Sr(VO)2(PO4)2 (Fdd2) | ML-DFT-HSE06 | predicted band gap: 3.2 eV
AgAl5S8 (F-43m) | ML-GW (G0W0@HSE06) | predicted band gap: 3.1 eV
GaAlSb2 (P-4m2) | ML-DD-RSH-CAM with spin-orbit coupling | predicted band gap: 0.9 eV
AgAlTeSe (Cc) | ML-DFT-HSE06 | predicted band gap: 2.1 eV